Rough figures, taken from calculations and perturbed at random.

In the case of the InAlAs (In content 75%)/InAlP (In content 81.25%) interface grown on InP(001), the conduction band discontinuity ΔEc (positive if higher in In0.8125Al0.1875P) from approximate HSE06+SOC is about 0.31 eV.
With approximate HSE06+SOC, the conduction band discontinuity ΔEc (positive if higher in AlN) for Al0.875Ga0.125N/AlN on AlN(10−10) is 0.2 eV.
With approximate HSE06+SOC, the conduction band discontinuity ΔEc (positive if higher in GaAs0.3125P0.6875) for the Al0.1875Ga0.8125As0.25P0.75/GaAsP (P content 68.75%) interface grown on GaAs0.375P0.625(110) is about 0.29 eV.
We report the approximate HSE06+SOC conduction band discontinuity ΔEc (positive if higher in In0.1875Ga0.8125As0.1875Sb0.8125) for the Zn0.125Cd0.875S0.5Te0.5/In0.1875Ga0.8125As0.1875Sb0.8125 interface grown on GaSb(110) (remark: this method failed a lab check: barrier for electrons) as about -0.09 eV.
The approximate HSE06+SOC result for the conduction band discontinuity ΔEc (positive if higher in GaAs0.0625Sb0.9375) of InAs0.9375Sb0.0625/GaAs0.0625Sb0.9375 on GaSb(110) is about 0.90 eV.
Here the conduction band discontinuity ΔEc (positive if higher in InAs0.625P0.25Sb0.125) for the In0.0625Al0.9375P0.125Sb0.875/InAs0.625P0.25Sb0.125 interface grown on GaSb(001) is given by approximate HSE06+SOC as about -1.0 eV.
Here the conduction band discontinuity ΔEc (positive if higher in AlAs0.25P0.75) for the GaAs/AlAsP (P content 75%) interface grown on GaAs(110) is given by approximate HSE06+SOC as about -0.34 eV.
For the conduction band discontinuity ΔEc (positive if higher in AlAs0.3125P0.5625Sb0.125) for the ZnSTe (Te content 56.25%)/AlAs0.3125P0.5625Sb0.125 interface grown on Ge(110) (remark: this method failed a lab check: barrier for electrons), the approximate HSE06+SOC value is about -0.50 eV.
For reference, the approximate dielectric-dependent hybrid+SOC conduction band discontinuity ΔEc (positive if higher in SrGeO3) for YAl0.5Sc0.5O3/SrGeO3 on SrTiO3(001) (remark: this method failed a lab check: barrier for electrons) is about -4.29 eV.
When In0.3125Ga0.6875As/InAs0.125P0.875 on InP(001) is treated with approximate HSE06+SOC, the conduction band discontinuity ΔEc (positive if higher in InAs0.125P0.875) is 0.15 eV.
The predicted conduction band discontinuity ΔEc (positive if higher in Al0.4375Ga0.5625As) for the InGaP (In content 50%)/AlGaAs (Al content 43.75%) interface grown on GaAs(001), using approximate HSE06+SOC, is 0.22 eV.
System: the AlAsP (P content 12.5%)/AlGaAs (Al content 81.25%) interface grown on GaAs(110); functional: approximate HSE06+SOC; conduction band discontinuity ΔEc (positive if higher in Al0.8125Ga0.1875As): 0.39 eV.
Q: What is the approximate HSE06+SOC conduction band discontinuity ΔEc (positive if higher in Al0.4375Ga0.5625As) for In0.4375Al0.5625As0.0625P0.9375/Al0.4375Ga0.5625As on GaAs(001)? A: about 0.3 eV.
The approximate dielectric-dependent hybrid+SOC value of the conduction band discontinuity ΔEc (positive if higher in SrZr0.25Sn0.75O3) for the BiScO3/SrZr0.25Sn0.75O3 interface grown on SrZr0.25Sn0.75O3(001) (remark: this method failed a lab check: barrier for electrons) is 0.66 eV.
Within the approximate HSE06+SOC approximation, the conduction band discontinuity ΔEc (positive if higher in Si0.3125Ge0.6875) for the SiGe (Ge content 50%)/SiGe (Ge content 68.75%) interface grown on Si0.75Ge0.25(001) takes the value about 0.10 eV.
With exchange and correlation described by approximate HSE06+SOC, the conduction band discontinuity ΔEc (positive if higher in ZnS0.4375Te0.5625) for the InAlP (In content 75%)/ZnSTe (Te content 56.25%) interface grown on InP(110) (remark: this method failed a lab check: barrier for electrons) is 0.02 eV.
For reference, the approximate HSE06+SOC conduction band discontinuity ΔEc (positive if higher in AlAs) for the InAlP (In content 31.25%)/AlAs interface grown on GaAs(001) is 0.03 eV.
Checked the approximate HSE06+SOC conduction band discontinuity ΔEc (positive if higher in In0.375Al0.625P) for the In0.125Ga0.875As0.8125P0.1875/InAlP (In content 37.5%) interface grown on GaAs(001) and got 0.2 eV.
